Neural-network predictions for possibly hypothetical materials:

When Fm-3m NiSi2(111) on Fm-3m CaS(100) is calculated with ML-r²SCAN+rVV10 (remark: this method failed a lab check), the work of separation per unit area is 0.6 J m⁻². We ran ML-r²SCAN+rVV10 on F-43m TiPtSn(110) on F-43m SiC(110) (remark: this method failed a lab check) and found that its work of separation per unit area is 3.1 J m⁻². When P4/mbm Hf3Ge2(100) on P63mc CdSe(11-20) is calculated with ML-r²SCAN+rVV10 (remark: this method failed a lab check), the work of separation per unit area is 1.9 J m⁻². When fcc palladium(111) on tetragonal tantalum dioxide (100) is calculated with ML-r²SCAN+rVV10 (remark: this method failed a lab check), the work of separation per unit area is 2.0 J m⁻². When CaHf₂O₄(021) [Cmcm] on tetragonal barium orthostannate (001), lattice match 2 is calculated with ML-r²SCAN+rVV10 (remark: this method failed a lab check), the work of separation per unit area is 1.2 J m⁻². We ran ML-r²SCAN+rVV10 on cubic Mo₃Ga(100) on cubic barium stannate (100) (remark: this method failed a lab check) and found that its work of separation per unit area is 2.9 J m⁻². We ran ML-r²SCAN+rVV10 on orthorhombic palladium disulfide (001) on cubic aluminum phosphide (100) (remark: this method failed a lab check) and found that its work of separation per unit area is 0.8 J m⁻². When anti-ThCr2Si2-type Gd₂BiO₂(001) on cubic aluminum arsenide (100) is calculated with ML-r²SCAN+rVV10 (remark: this method failed a lab check), the work of separation per unit area is 2.4 J m⁻². When bcc sodium(110) on orthorhombic scandium aluminate (110) is calculated with ML-r²SCAN+rVV10 (remark: this method failed a lab check), the work of separation per unit area is 0.9 J m⁻². We ran ML-r²SCAN+rVV10 on P4/nmm BaHfN2(001) on P4/nmm LaOF(001) (remark: this method failed a lab check) and found that its work of separation per unit area is 0.7 J m⁻². When orthorhombic silver thioarsenate (010) on cubic magnesium sulfide (100) is calculated with ML-r²SCAN+rVV10 (remark: this method failed a lab check), the work of separation per unit area is 0.4 J m⁻². When hexagonal strontium(0001) on Ruddlesden-Popper Ba₂ZrS₄(001) is calculated with ML-r²SCAN+rVV10 (remark: this method failed a lab check), the work of separation per unit area is 0.9 J m⁻². When cubic yttrium monoselenide (100) on hexagonal tungsten carbide (101̄1) is calculated with ML-r²SCAN+rVV10 (remark: this method failed a lab check), the work of separation per unit area is 2.3 J m⁻². When NaTl-type LiGa(111) on rhombohedral SrZrN₂(101̄4) is calculated with ML-r²SCAN+rVV10 (remark: this method failed a lab check), the work of separation per unit area is 1.1 J m⁻². When antiperovskite K₃OI(110) on cubic germanium(110) is calculated with ML-r²SCAN+rVV10 (remark: this method failed a lab check), the work of separation per unit area is 0.5 J m⁻². When cubic zirconia(111) on orthorhombic chromium monoboride (010) is calculated with ML-r²SCAN+rVV10 (remark: this method failed a lab check), the work of separation per unit area is 2.4 J m⁻². When trigonal hafnium disulfide (0001) on β-BaO₂H₂(001), lattice match 2 is calculated with ML-r²SCAN+rVV10 (remark: this method failed a lab check), the work of separation per unit area is 0.3 J m⁻². When Fm-3m RbCl(100) on Pnma BaCO3(100) is calculated with ML-r²SCAN+rVV10 (remark: this method failed a lab check), the work of separation per unit area is 0.4 J m⁻². We ran ML-r²SCAN+rVV10 on Amm2 BaTiO3(100) on R-3m Y2C(10-14), fit 3 (remark: this method failed a lab check) and found that its work of separation per unit area is 2.9 J m⁻². When indium monoselenide (0001) [P6̄m2] on monoclinic niobium pentoxide (100) is calculated with ML-r²SCAN+rVV10 (remark: this method failed a lab check), the work of separation per unit area is 0.3 J m⁻². When orthorhombic strontium pyroniobate (010) on cubic titanium nitride (100) is calculated with ML-r²SCAN+rVV10 (remark: this method failed a lab check), the work of separation per unit area is 1.1 J m⁻². We ran ML-r²SCAN+rVV10 on monoclinic CuAl(112̄) on tetragonal dinickel boride (110) (remark: this method failed a lab check) and found that its work of separation per unit area is 4.4 J m⁻². When cubic copper(I) iodide (100) on orthorhombic Pd₃B(110) is calculated with ML-r²SCAN+rVV10 (remark: this method failed a lab check), the work of separation per unit area is 1.6 J m⁻². We ran ML-r²SCAN+rVV10 on hexagonal ZrNi₃(0001) on α-V₃S(110) (remark: this method failed a lab check) and found that its work of separation per unit area is 3.5 J m⁻².